Q: What does ML-DFT (r2SCAN) give for CoAgZn6 (Pmm2)?
A: The bare Drude plasma energy is 4.8 eV.

Q: What does ML-DFT (r2SCAN) give for Au10Si3Sb3 (P-62m)?
A: The bare Drude plasma energy is 4.2 eV.

Task: estimate the ML-r2SCAN+rVV10 result for AuAg7Ca4 (No. 74).
Answer: bare Drude plasma energy 4.4 eV

Q: What does ML-DFT (r2SCAN) give for Cu4Sb3S8 (No. 166)?
A: The bare Drude plasma energy is 2.2 eV.

Q: What does ML-DFT (r2SCAN) give for Ag2ZrHfLa4 (No. 225)?
A: The bare Drude plasma energy is 3.1 eV.

Task: estimate the ML-DFT (r2SCAN) result for Mn3Bi2Ru2Rh3Au3S11 (P2/m).
Answer: bare Drude plasma energy 1.6 eV

Q: What does ML-DFT (r2SCAN) give for Pt3Ir (No. 166)?
A: The bare Drude plasma energy is 7.3 eV.

Task: estimate the ML-DFT (r2SCAN) result for A15 Cr3Si.
Answer: bare Drude plasma energy 4.0 eV

Q: What does ML-DFT (r2SCAN) give for CoRh3V12 (No. 47)?
A: The bare Drude plasma energy is 3.5 eV.

Q: What does ML-DFT (r2SCAN) give for Ti8CN7 (No. 225)?
A: The bare Drude plasma energy is 6.1 eV.

Q: What does ML-DFT (r2SCAN) give for C1b PtMnSb?
A: The bare Drude plasma energy is 5.4 eV.

Q: What does ML-DFT (r2SCAN) give for Y8GeSn3Se4 (No. 166)?
A: The bare Drude plasma energy is 2.2 eV.